{"formula": "SrAl2F8", "sg": "C2", "xc": "ML-r2SCAN+U shifted to the HSE06 gap", "reciprocal dispersive power": 125}